1. amorphous Al0.53Si0.27Y0.2O1.635: an ML model of a learned potential density (d) 3.23 g/cm^3
2. amorphous Y0.1Al0.07Se0.39S0.44: an ML model of a learned potential density (d) 3.34 g/cm^3
3. amorphous Al0.53Si0.41Ti0.06O1.735: an ML model of a learned potential density (d) 2.56 g/cm^3
4. amorphous V50Si40Al10 oxynitride with 10% N: an ML model of a learned potential density (d) 3.16 g/cm^3
5. melt-quenched amorphous 98SiO₂-2Ta₂O₅ (mol%): an ML model of a learned potential density (d) 2.39 g/cm^3
6. amorphous Y60Sb40 oxide: an ML model of a learned potential density (d) 4.90 g/cm^3
7. amorphous Si15Ga2S83: an ML model of a learned potential density (d) 1.85 g/cm^3
8. amorphous Ti81As19 oxide: an ML model of a learned potential density (d) 4.16 g/cm^3
9. amorphous As0.52Te0.07Se0.41: an ML model of a learned potential density (d) 4.42 g/cm^3
10. amorphous Ga0.13Sb0.17Te0.48Se0.22: an ML model of a learned potential density (d) 5.52 g/cm^3
11. amorphous Si5Ge16S79: an ML model of a learned potential density (d) 2.10 g/cm^3
12. amorphous Ga0.22Te0.66S0.12: an ML model of a learned potential density (d) 5.20 g/cm^3
13. amorphous Si94Ge4Y2 oxide: an ML model of a learned potential density (d) 2.26 g/cm^3
14. amorphous SiCaTiOxNy (Si:Ca:Ti = 46:45:9, O:N = 92:8): an ML model of a learned potential density (d) 3.02 g/cm^3
15. amorphous Si0.72Y0.28O1.86: an ML model of a learned potential density (d) 3.02 g/cm^3
16. amorphous Si0.83Y0.17O1.915: an ML model of a learned potential density (d) 2.64 g/cm^3